{"formula": "As2O5", "sg": "P41212", "case": "Se on As's site", "xc": "ML-r2SCAN with HSE06 band edges", "remark": "further charges may be stable", "(1+/0) level relative to the valence band maximum [eV]": 2.92}
{"formula": "LaLuO3", "sg": "Pnma", "case": "Sr on Lu's site", "xc": "ML-r2SCAN with HSE06 band edges", "remark": "further charges may be stable", "(1+/0) level relative to the valence band maximum [eV]": 0.59}
{"formula": "ordered W0.5Mo0.5S2", "sg": "Amm2", "case": "H-for-S substitution (H_S)", "xc": "ML-r2SCAN+rVV10 with HSE06 band edges", "remark": "further charges may be stable", "(1+/0) level relative to the valence band maximum [eV]": 0.50}
{"formula": "LiGaTe2", "sg": "I-42d", "case": "Te on Ga's site", "xc": "ML-HSE", "remark": "further charges may be stable", "(1+/0) level relative to the valence band maximum [eV]": 0.86}
{"formula": "CuGeAsS", "sg": "Pca2_1", "case": "S vacancy defect (v_S)", "xc": "ML-r2SCAN+rVV10 with HSE06 band edges", "remark": "further charges may be stable", "(1+/0) level relative to the valence band maximum [eV]": 0.01}
{"formula": "Be2Si2As3N", "sg": "C2", "case": "As vacancy", "xc": "ML-r2SCAN with HSE06 band edges", "remark": "further charges may be stable", "(1+/0) level relative to the valence band maximum [eV]": 0.85}
{"formula": "strontium molybdate", "sg": "P2_1/c", "case": "Li-for-Sr substitution (Li_Sr)", "xc": "ML-r2SCAN with HSE06 band edges", "remark": "further charges may be stable", "(1+/0) level relative to the valence band maximum [eV]": 1.23}
{"formula": "ordered GeSe0.5S0.5", "sg": "Pmc2_1", "case": "Li-for-Ge substitution (Li_Ge)", "xc": "ML-DD-RSH-CAM", "remark": "further charges may be stable", "(1+/0) level relative to the valence band maximum [eV]": 0.01}